Estimated by a model fitted to DFT

1. alpha-GaN, Cl interstitial next to a single Fe atom replacing Ga: ML-HSE06 binding energy (positive if they attract) (Fe_Ga(0) + Cl_i(+1) → Fe_Ga–Cl_i(+1)) 0.38 eV
2. rutile SnO2, one Mg atom in place of a host Sn atom and the Hf-on-Sn substitution side by side: ML-HSE06 binding energy of the pair in charge state 0 0.53 eV
3. beta-Ga2O3, 1NN complex of La on the Ga sublattice with one Be atom in place of a host Ga atom: ML-HSE06 binding energy (attraction positive) for Be_Ga(0) + La_Ga(0) → Be_Ga–La_Ga(0) 0.61 eV
4. α-quartz SiO2, Cr_i-Cu_i pair: ML-predicted HSE06 binding energy (positive if they attract) (Cr_i(+2) + Cu_i(+2) → Cr_i–Cu_i(+4)) -2.42 eV
5. anatase TiO2, Se_O-F_i pair: surrogate HSE06 binding energy (positive if they attract) (Se_O(+6) + F_i(-1) → Se_O–F_i(+5)) 1.24 eV
6. θ-Al2O3, extra, interstitial Cr atom beside O substituting for Al: surrogate HSE06 binding energy (positive if they attract) (O_Al(+1) + Cr_i(+1) → O_Al–Cr_i(+2)) 2.08 eV
7. baddeleyite (ZrO2), Ga at a site normally held by O next to I on the O sublattice: ML-estimated HSE06 binding energy (positive if they attract) (Ga_O(0) + I_O(+1) → Ga_O–I_O(+1)) 0.93 eV
8. 4H-SiC, B on Si's site next to interstitial Ni: surrogate HSE06 binding energy at E_F = the conduction band's bottom 0.6 eV
9. wurtzite AlN, complex of a single Sr atom replacing Al and the Hf-on-Al substitution at nearest-neighbour separation: ML-predicted HSE06 binding energy (positive if they attract) (Hf_Al(+1) + Sr_Al(+1) → Hf_Al–Sr_Al(+2)) -0.08 eV
10. h-BN (space group P63/mmc), Nb_B-Si_B complex: ML-estimated HSE06 binding energy (positive if they attract) (Nb_B(0) + Si_B(+1) → Nb_B–Si_B(+1)) 0.7 eV
11. silicon, bismuth on the silicon site paired with a chlorine interstitial: estimated HSE06 binding energy (positive if they attract) (Bi_Si(0) + Cl_i(0) → Bi_Si–Cl_i(0)) 0.58 eV
12. C (space group Fd-3m), nearest-neighbour configuration of Fe at a site normally held by C and interstitial Be: ML-HSE06 binding energy (positive if they attract) (Fermi level at mid-gap) 1.5 eV
13. zinc-blende ZnS, H_i interstitial beside a hafnium atom occupying a zinc site: ML-HSE06 binding energy (positive if they attract) (between neutral defects) 2.07 eV
14. bixbyite In2O3, substitutional Be on the In sublattice next to interstitial Cl: ML-estimated HSE06 binding energy (positive if they attract) (Be_In(0) + Cl_i(+1) → Be_In–Cl_i(+1)) 0.94 eV
15. bixbyite Sc2O3, nearest-neighbor pair of interstitial Ni and a N atom occupying an O site: surrogate HSE06 complex binding energy for total charge +1 1.53 eV
16. Si2N2O (space group Cmc21), Al on the Si sublattice and As occupying one Si site on neighbouring sites: ML-HSE06 complex binding energy, Al_Si(-1) + As_Si(+1) → Al_Si–As_Si(0) 0.96 eV
17. zinc-blende InP, complex of Ga substituting for P and an I_P substitution: ML-predicted HSE06 binding energy (positive if they attract) (Ga_P(0) + I_P(+2) → Ga_P–I_P(+2)) 0.24 eV
18. HfZrO4 (space group Pc), Ag atom occupying a Hf site paired with a P atom occupying an O site, an ordered alloy: ML-estimated HSE06 Fermi-level-dependent binding energy at the conduction band's bottom 0.03 eV
19. In0.5Ga0.5As, with In and Ga in alternate (001) planes (the real alloy is mostly random), Si-on-Ga substitution paired with substitutional Mg on the In site at nearest-neighbour distance: ML-predicted HSE06 binding energy for all-neutral constituents 0.9 eV
20. zircon-type ZrSiO4, Ta-on-Zr substitution in the first coordination shell of the Mo-on-Si substitution: surrogate HSE06 energy released by the reaction Mo_Si(-2) + Ta_Zr(-1) → Mo_Si–Ta_Zr(-3) 0.62 eV
21. HfO2 (space group Pca21), Cu_Hf-H_i complex: estimated HSE06 complex binding energy with E_F at the conduction band's bottom 0.13 eV
22. bulk 2H-WS2, 1NN complex of one F atom in an interstitial position with the Co_i defect: estimated HSE06 association energy for Co_i(+1) + F_i(-1) → Co_i–F_i(0) 0.57 eV
23. α-quartz GeO2 (space group P3121), Hf occupying one Ge site directly beside one Ti atom in place of a host Ge atom: surrogate HSE06 charge-neutral pair binding energy 0.05 eV
24. SiGe, ordered as zinc blende (the real alloy is random), As on Ge's site next to interstitial F: ML-predicted HSE06 stabilization energy of the pair in As_Ge(+1) + F_i(-1) → As_Ge–F_i(0) 0.47 eV
25. rock-salt MgO, complex of substitutional Na on the Mg sublattice and a Cl atom at an interstitial site: ML-predicted HSE06 complex binding energy, Na_Mg(-1) + Cl_i(0) → Na_Mg–Cl_i(-1) 0.36 eV
26. litharge-type SnO, C on O's site next to C on O's site: ML-HSE06 pair binding energy (C_O(0) + C_O(+4) → C_O–C_O(+4)) 2.39 eV
27. diamond-cubic Ge (space group Fd-3m), 1NN complex of the Au-on-Ge substitution with the Mn interstitial: surrogate HSE06 binding energy (positive if they attract) (Au_Ge(-1) + Mn_i(+1) → Au_Ge–Mn_i(0)) 1.44 eV
28. 2H-MoS2 (space group P63/mmc), W_Mo-Be_i pair: ML-predicted HSE06 neutral complex dissociation energy 0.01 eV
29. zinc-blende GaP (space group F-43m), Nb on Ga's site next to Si on Ga's site: ML-predicted HSE06 equilibrium binding energy at the valence band's top -0.66 eV
30. zinc-blende AlAs, Mg_Al-C_i complex: ML-estimated HSE06 neutral complex dissociation energy 1.24 eV
31. zinc-blende CdTe (space group F-43m), Hf occupying one Cd site with S on the Te sublattice as its nearest neighbour: ML-HSE06 binding energy (Fermi level at the conduction band's bottom) 0.26 eV
32. zinc-blende GaAs, Ge on Ga's site next to interstitial Cu: ML-estimated HSE06 binding energy of the neutral pair 0.55 eV